# Estimates from a network trained on simulations for possibly hypothetical materials (not calculations)

| Crystal | Theory | Remark | Electron barrier height [eV] |
|---|---|---|---|
| ZrPd3 on Si (100) | ML-r2SCAN with HSE06 band edges | this method failed a lab check | 0.5 |
| NbCr2 on diamond (110) | ML-r2SCAN with HSE06 band edges | this method failed a lab check | 4.2 |
| YB2 on AlSb (001) | ML-r2SCAN with HSE06 band edges | this method failed a lab check | 0.8 |
| AuAl2 on Ge (100) | ML-r2SCAN with HSE06 band edges | this method failed a lab check | 0.7 |
| PtGa2 on GaN (0001) | ML-r2SCAN with HSE06 band edges | this method failed a lab check | 1.1 |
| ScRh on InAlP2(001) | ML-r2SCAN with HSE06 band edges | this method failed a lab check | 0.9 |
| RhSb on Si(001) | ML-r2SCAN with HSE06 band edges | this method failed a lab check | 0.6 |
| HfSn on ZnO (10-10) | ML-r2SCAN with HSE06 band edges | this method failed a lab check | -0.3 |
| PtSi on 4H-SiC (0001) | ML-r2SCAN with HSE06 band edges | this method failed a lab check | 1.8 |
| NbIr on Si (110) | ML-r2SCAN with HSE06 band edges | this method failed a lab check | 0.5 |
| YPt2 on ZnO (10-10) | ML-r2SCAN with HSE06 band edges | this method failed a lab check | -0.2 |
| MgY on Ge (111) | ML-r2SCAN with HSE06 band edges | this method failed a lab check | 0.4 |